ML-r2SCAN+rVV10 with HSE06 band edges gives fcc Pt(100)/tetragonal SnO2(100), lattice match 3 (remark: this method failed a lab check) an electron barrier of 0.25 eV.

ML-r2SCAN+rVV10 with HSE06 band edges predicts that hexagonal Re(10-11)/orthorhombic KNbO3(010) (remark: this method failed a lab check) has an electron barrier of -0.17 eV.

ML-r2SCAN+rVV10 with HSE06 band edges predicts that marcasite-type CuSe2(010)/TiO2(101) (P4_2/mnm) (remark: this method failed a lab check) has an electron barrier of 1.27 eV.

ML-r2SCAN+rVV10 with HSE06 band edges gives Pm-3m LaSn3(100) on Fm-3m NaH(100) (remark: this method failed a lab check) an electron barrier of 1.59 eV.

ML-r2SCAN+rVV10 with HSE06 band edges gives Pbcn W2C(010) on I4/mmm Rb2CaH4(001) (remark: this method failed a lab check) an electron barrier of 0.67 eV.

ML-r2SCAN+rVV10 with HSE06 band edges predicts that B2 TiRe(100)/cubic BaSe(100) (remark: this method failed a lab check) has an electron barrier of 0.33 eV.

ML-r2SCAN+rVV10 with HSE06 band edges predicts that P4/mmm FeNi(100) on C2/c Y2MoO6(010) (remark: this method failed a lab check) has an electron barrier of 0.39 eV.

ML-r2SCAN+rVV10 with HSE06 band edges predicts that orthorhombic Ta5B6(010)/tetragonal SnO2(110) (remark: this method failed a lab check) has an electron barrier of -0.30 eV.

ML-r2SCAN+rVV10 with HSE06 band edges predicts that hexagonal Y5Ge3(10-10)/tetragonal HfO2(100), lattice match 3 (remark: this method failed a lab check) has an electron barrier of 1.45 eV.

ML-r2SCAN+rVV10 with HSE06 band edges predicts that Fm-3m Ca(100) on C2/m Sc2Si2O7(110) (remark: this method failed a lab check) has an electron barrier of 0.81 eV.

ML-r2SCAN+rVV10 with HSE06 band edges gives pyrite-type PdAs2(100)/rhombohedral BaTiF6(10-10) (remark: this method failed a lab check) an electron barrier of 1.09 eV.

ML-r2SCAN+rVV10 with HSE06 band edges predicts that tetragonal MnIr(112)/cubic AlAs(110) (remark: this method failed a lab check) has an electron barrier of 0.97 eV.

ML-r2SCAN+rVV10 with HSE06 band edges gives fcc Rh(111)/hexagonal SrAgP(10-10) (remark: this method failed a lab check) an electron barrier of 1.07 eV.

ML-r2SCAN+rVV10 with HSE06 band edges predicts that bcc W(100)/trirutile ZnSb2O6(100) (remark: this method failed a lab check) has an electron barrier of -0.52 eV.

ML-r2SCAN+rVV10 with HSE06 band edges gives P63/mmc Tc(0001) on P213 RuGe(100) (remark: this method failed a lab check) an electron barrier of 0.34 eV.

ML-r2SCAN+rVV10 with HSE06 band edges gives P-6m2 MoP(0001) on Fm-3m RbCl(100) (remark: this method failed a lab check) an electron barrier of 1.06 eV.

ML-r2SCAN+rVV10 with HSE06 band edges gives tetragonal NbAs(103)/cubic ZnSe(110) (remark: this method failed a lab check) an electron barrier of 0.98 eV.

ML-r2SCAN+rVV10 with HSE06 band edges gives body-centered tetragonal In(001)/antiperovskite K3OI(100) (remark: this method failed a lab check) an electron barrier of 0.22 eV.

ML-r2SCAN+rVV10 with HSE06 band edges gives cubic Ir(111)/HfZrS4(101) (P-1) [baddeleyite (-101)] (remark: this method failed a lab check) an electron barrier of 0.45 eV.

ML-r2SCAN+rVV10 with HSE06 band edges predicts that hexagonal Nb2GaC(10-10)/monoclinic Cu2SiSe3(010) (remark: this method failed a lab check) has an electron barrier of 0.57 eV.

ML-r2SCAN+rVV10 with HSE06 band edges predicts that Fd-3m LaMg2(110) on P212121 As2O5(100) (remark: this method failed a lab check) has an electron barrier of -0.13 eV.

ML-r2SCAN+rVV10 with HSE06 band edges predicts that fluorite-type NiSi2(111)/rhombohedral InGaZnO4(11-20) (remark: this method failed a lab check) has an electron barrier of -0.14 eV.

ML-r2SCAN+rVV10 with HSE06 band edges gives tetragonal Sn(110)/α-CdP2(100) (remark: this method failed a lab check) an electron barrier of 1.22 eV.

ML-r2SCAN+rVV10 with HSE06 band edges gives TaN(10-11) (P-62m)/chalcopyrite CuInTe2(110) (remark: this method failed a lab check) an electron barrier of 0.20 eV.

ML-r2SCAN+rVV10 with HSE06 band edges gives hexagonal PtSn(10-11)/orthorhombic Rb2S5(001) (remark: this method failed a lab check) an electron barrier of 1.28 eV.

ML-r2SCAN+rVV10 with HSE06 band edges gives hcp Os(10-11)/orthorhombic AlInN2(010) [wurtzite (10-10)] (remark: this method failed a lab check) an electron barrier of 0.59 eV.

ML-r2SCAN+rVV10 with HSE06 band edges gives orthorhombic NiGe(101)/rutile CoF2(110) (remark: this method failed a lab check) an electron barrier of 2.70 eV.

ML-r2SCAN+rVV10 with HSE06 band edges predicts that trigonal SiTe2(01-11)/cubic ScPtSb(110) (remark: this method failed a lab check) has an electron barrier of 0.82 eV.

ML-r2SCAN+rVV10 with HSE06 band edges predicts that tetragonal ZrH2(101)/tetragonal Ga2Te5(100) (remark: this method failed a lab check) has an electron barrier of 0.61 eV.

ML-r2SCAN+rVV10 with HSE06 band edges gives rock-salt TbAs(100)/cubic BaSnO3(100) (remark: this method failed a lab check; 4f levels left out) an electron barrier of -0.47 eV.

ML-r2SCAN+rVV10 with HSE06 band edges predicts that fcc Pd(111)/cubic Li2Te(111) (remark: this method failed a lab check) has an electron barrier of 1.22 eV.

ML-r2SCAN+rVV10 with HSE06 band edges gives Fm-3m ScAs(100) on C2/m Y2Si2O7(110) (remark: this method failed a lab check) an electron barrier of 2.24 eV.